Surrogate-model predictions

Calculations on the bcc W(110)/HfIr₃(100) interface with ML-estimated r²SCAN+rVV10 yield a work of separation of 6.36 J/m2. Calculations on the TaMoN(001)/Ba₂ZnSb₂(010) interface with ML-estimated r²SCAN+rVV10 (remark: this method failed a lab check: work of separation) yield a work of separation of 0.98 J/m2. With ML-estimated r²SCAN+rVV10, we obtain for P-3m1 Ni2In3(10-10) on Im-3m Ra(110) a work of separation of 1.73 J/m2. Calculations on Fm-3m NdSe(100) on P213 FeSi(100) with ML-estimated r²SCAN+rVV10 (remark: this method failed a lab check: work of separation) yield a work of separation of 2.69 J/m2. With ML-estimated r²SCAN+rVV10, we obtain for Fm-3m ErSb(100) on I4/m Ba2CaWO6(110) (remark: this method failed a lab check: work of separation) a work of separation of 1.32 J/m2. With ML-estimated r²SCAN+rVV10, we obtain for the LaGaO₃(100)/Na₂O(110) interface a work of separation of 1.66 J/m2. With ML-estimated r²SCAN+rVV10, we obtain for Fd-3m SrPd2(111) on R-3c Ga2O3(0001) (remark: this method failed a lab check: work of separation) a work of separation of 1.81 J/m2. Calculations on Rh(001) on Cu₂O(111) (cuprite structure) with ML-estimated r²SCAN+rVV10 (remark: this method failed a lab check: a work of adhesion's change between two substrates) yield a work of separation of 2.62 J/m2.